{"compound": "interface of Si1−xGex (x = 0.96875) with Zn0.875Mg0.125S0.125Se0.875 grown on Ge(001)", "method": "ML-HSE06+SOC", "remark": "this method failed a lab check", "valence band offset Ev(Si0.03125Ge0.96875) − Ev(Zn0.875Mg0.125S0.125Se0.875) [eV]": 1.63}
{"compound": "trigonal SrZn2As2(10-11)/cubic InP(110)", "method": "ML-r2SCAN+rVV10 with HSE06 band edges", "valence band offset Ev(SrZn2As2) − Ev(InP) [eV]": 0.92}
{"compound": "Sc3PSe2", "space_group": "Immm", "method": "ML-r2SCAN+rVV10", "formation energy per atom [eV atom⁻¹]": -1.88}
{"compound": "Cd3MnS4", "space_group": "P-43m", "system": "interstitial Mn, in the growth that favours it most", "method": "ML-r2SCAN with HSE06 band edges", "remark": "further charges may be stable", "formation energy (EF = Eg/2) [eV]": 0.69}